These calculated values have been blurred a little, so none is exact.

Within approximate r²SCAN+rVV10 with HSE06 band edges, the conduction band step from SiO2 to BaSnO3 for BaSnO3(110) on a SiO2(100) (P4_12_12) substrate comes to -3.4 eV.
Approximate r2SCAN puts the energy of vacancy formation for V(Ru)-mediated Ga(Ru) diffusion in hcp Ru at 2.61 eV.
Based on approximate HSE06, the 3D migration barrier for N(i) diffusion in zinc blende AlAs (q = 0, unpaired electrons: 1) is estimated at about 1.9 eV.
Approximate HSE06 band offset shift (In0.5Ga0.5P − GaAs) for bismuth sitting on arsenic or phosphorus sites where the In0.5Ga0.5P layer meets the underlying GaAs(001) (impurity sheet density 1.56×10¹⁴ cm⁻²): 0.01 eV.
The approximate r2SCAN functional places the work of separation W_sep without relaxation for NiPt on amorphous SiO2 (remark: a learned potential made the glass) at about 0.62 J m-2.
According to approximate r²SCAN+rVV10 with HSE06 band edges, the hole injection barrier for Pmn21 WTe2(001) on I-42d ZnSnP2(110) (remark: this method failed a lab check: a barrier's change between two metals on one substrate) equals 0.90 eV.
Question: For Si on La's site next to Zr on La's site in hexagonal La2O3 (P-3m1) (remark: the host may rearrange around Si_La–Zr_La(-2)), what is the association energy (energy released on pairing) for Si(La)^{-} + Zr(La)^{-} → (Si(La)-Zr(La))^{2-} in approximate r2SCAN? Answer: 0.58 eV.
